Surrogate-model predictions

{"compound": "β-Ga2O3", "system": "nearest-neighbor pair of Lu substituting for Ga and a Br atom occupying an O site", "method": "ML-estimated HSE06", "energy gain upon Br_O(+1) + Lu_Ga(0) → Br_O–Lu_Ga(+1) [eV]": -0.18}
{"compound": "4H-SiC", "system": "interstitial Fe atom, q = +1", "method": "surrogate HSE06", "migration barrier [eV]": 2.4}
{"compound": "zinc-blende GaAs", "space_group": "F-43m", "system": "Ga in place of one As atom next to Ge in place of one Ga atom", "method": "ML-estimated HSE06", "remark": "shallow levels aren't counted", "E(0/-1) − E_VBM [eV]": 0.39}
{"compound": "bulk hexagonal BN", "system": "Mn substituting for B paired with substitutional Cu on the B site at nearest-neighbour distance", "method": "ML-predicted HSE06", "pair binding energy (Cu_B(-1) + Mn_B(+1) → Cu_B–Mn_B(0)) [eV]": 2.18}
{"compound": "α-Al2O3", "space_group": "R-3c", "system": "one Li atom in place of a host Al atom immediately neighbouring one O atom in an interstitial position", "method": "estimated HSE06", "binding energy of the +2 complex [eV]": 1.48}
{"compound": "α-quartz SiO2", "system": "nearest-neighbour pair of the Y-on-Si substitution and a single Ga atom replacing Si", "method": "estimated HSE06", "remark": "shallow levels aren't counted", "transition level for +1/0 relative to the VBM [eV]": 1.09}
{"compound": "SnO2", "system": "diffusing Pd interstitials with charge +1, rutile", "method": "ML-estimated r2SCAN", "rate-limiting migration barrier [eV]": 0.28}
{"compound": "α-quartz GeO2", "space_group": "P3121", "system": "silicon at a germanium site next to a chlorine interstitial", "method": "ML-estimated HSE06", "remark": "shallow levels aren't counted", "+1/0 ionization level above the VBM [eV]": 3.41}
{"compound": "cubic In2O3", "system": "nearest-neighbour configuration of one Li atom in place of a host In atom and one Al atom in place of a host In atom", "method": "estimated HSE06", "binding energy (attraction positive) for Al_In(0) + Li_In(-2) → Al_In–Li_In(-2) [eV]": 0.03}
{"compound": "monoclinic HfO2", "space_group": "P21/c", "system": "V_O vacancy next to a sodium atom at an interstitial site", "method": "ML-HSE06", "remark": "shallow levels aren't counted", "0/-1 thermodynamic level (from VBM) [eV]": 5.18}
{"compound": "hafnon, HfSiO4", "system": "nearest-neighbor pair of substitutional Ta on the Si sublattice and La substituting for Si", "method": "ML-estimated HSE06", "binding energy evaluated at the conduction band's bottom [eV]": -0.57}
{"compound": "β-Si3N4", "space_group": "P63/m", "system": "nearest-neighbour configuration of the N vacancy and the Cd_Si substitutional defect", "method": "ML-HSE06", "binding energy of the -2 complex [eV]": 2.16}